Machine-learning estimates, not calculations

At the estimated r2SCAN+rVV10 level, Pm-3m Mg3NF3(100) on F-43m ZnTe(100) shows a separation work of 0.88 J/m².